The material of interest, BaSiS₃, has an ML-estimated thermal conductivity of 0.294 W/(m K). The material of interest, Al₃Ge₇H₃O₂₀, has an ML-estimated thermal conductivity of 9.9 W/(m K). The material of interest, Ge₃Sb₂, has an ML-estimated thermal conductivity of 11.7 W/(m K). The material of interest, Fe₂Si₂O₇, has an ML-estimated thermal conductivity of 4.07 W/(m K). The material of interest, CsYbF4, has an ML-estimated thermal conductivity of 1.73 W/(m K). The material of interest, AgAs₂ (silver arsenide), has an ML-estimated thermal conductivity of 4.26 W/(m K). The material of interest, YAsPt, has an ML-estimated thermal conductivity of 8.6 W/(m K). The material of interest, Sc0.73Lu1.27Ti2O7 (space group C2/m), has an ML-estimated thermal conductivity of 4.02 W/(m K). The material of interest, RbPr(TeO₄)₂, has an ML-estimated thermal conductivity of 1.06 W/(m K).